Surrogate-model predictions for real and hypothetical materials (not calculations).

We ran ML-r2SCAN with HSE06 band edges on Zn vacancy in ZnAg2SiS4 (I222) (remark: further charges may be stable) and found that its E_c − ε(0/1−) is 2.05 eV.

When ZnIn2SnAs4 (I-42m) is calculated with ML-r2SCAN+rVV10, the DFT+SOC formation energy is -0.29 eV per atom.

When C5H11CoNO7S (P2_1) is calculated with ML-r2SCAN+rVV10 shifted to the HSE06 gap, the double refraction at long wavelengths is 0.066.

We ran ML-r2SCAN+rVV10 on Cs5AsP4Se12 (P4_2/m) and found that its m_e*[001] is 1.03 mₑ.

We ran ML-r2SCAN on Lu3P5O12 (I-43m) and found that its highest zone-center longitudinal optical phonon frequency is 1035 1/cm.

We ran ML-r2SCAN on Sr4Mg5Al2Zn2In (P3m1) and found that its elastic modulus is 52 GPa.

When Ni2Be3Si (R3m) is calculated with ML-r2SCAN, the product of bulk resistivity and mean free path (ρ_0λ) along the optimal axis is 10.6 ×10⁻¹⁶ Ω m².

When Li7P3S11 (P-1) is calculated with ML-r2SCAN, the V/N is 20.0 A^3/atom.

When Cs3Y3HfO8 (R-3m) is calculated with ML-r2SCAN+rVV10, the m_h* (DOS) is 4.7 mₑ.

When RbNa2GaO3 (Pmmn) is calculated with ML-r2SCAN, the estimated derivative of the smallest direct gap with respect to ln V is -4.82 eV.

When ZrMo2N4 (Pmn2_1) is calculated with ML-HSE06, the estimated smallest direct gap is 0.97 eV.

We ran ML-r2SCAN+rVV10 on Ca2Sc4Sb3N2 (I4/mmm) and found that its interband contribution to ε_2 at 5 eV is 9.0.

When Hf3C (Cmcm) is calculated with ML-r2SCAN, the mean imaginary dielectric constant ε₂ due to interband transitions at wavelengths of 800 to 2500 nm is 27.4.

When Y8Sc5TaCo6Ir6 (Cm) is calculated with ML-r2SCAN, the absorptive part ε_2 of the complex permittivity for 633 nm light is 22.0.

We ran ML-r2SCAN+rVV10 on Er3PtCu2 (P4/mmm) (remark: 4f moments left out) and found that its ferromagnetic stabilization energy relative to the lowest competing magnetic order is 0 meV per magnetic atom.

When V8Sn4CS7F24 (P1) is calculated with ML-r2SCAN+U and HSE06, the max. shear d coefficient is 15.8 pC/N.

When TiCu4Po4 (P-43m) (at 300 kelvin) is calculated with ML-r2SCAN, the percent 4-phonon contribution to τ⁻¹ of heat-carrying phonons is 13.6.

When LiTl2Al3F12 (R-3m) is calculated with ML-r2SCAN shifted to the HSE06 gap, the birefringence at 589 nm is 0.0099.

When Ca3La2YZn4 (Immm) is calculated with ML-r2SCAN, the elastic modulus c66 is 28.2 GPa.

We ran ML-r2SCAN on H2AgEuF6 (P-1) and found that its gap to the next-higher conduction band in the same spin channel is 1.38 eV.

When glassy Al0.46Hf0.4Mg0.14O1.63 is calculated with ML-r2SCAN+rVV10 (remark: a learned potential made the glass), the mean coordination of the cations is 5.34.

We ran ML-r2SCAN+rVV10 on Sr4B2O7 (Cmcm) and found that its hole effective mass along c is 4.1 mₑ.

When SrBiV2O6 (I4mm) is calculated with ML-r2SCAN, the bandwidth of spin-wave excitations is 195 meV.

When Sr3Hf6In8Cu3Ag3Pd3 (R3m) is calculated with ML-r2SCAN, the first (lowest) plasmon energy is 12.4 eV.